Formula & Symmetry & Case & Theory & Result \\
\hline
iron aluminum silicide Fe$_{3}$Al$_{2}$Si & P$\bar{3}$m1 & (10$\bar{1}$2) surface & ML-RPBE & CO adsorption energy (RPBE) -1.80 eV \\
scandium iridium oxide Sc$_{5}$Ir$_{2}$O$_{12}$ & C2/m & (10$\bar{1}$) surface & ML-RPBE & OH adsorption energy (RPBE) 0.53 eV \\
thorium titanium nitride ThTi$_{7}$N$_{8}$ & Fm$\bar{3}$m & (211) surface & ML-RPBE & CO adsorption energy (RPBE) -1.35 eV \\
Hg$_{2}$TeS & R3m & (11$\bar{2}$3) surface & ML-BEEF-vdW, on RPBE's structures & E$_{ads}$(H) from BEEF-vdW 0.37 eV \\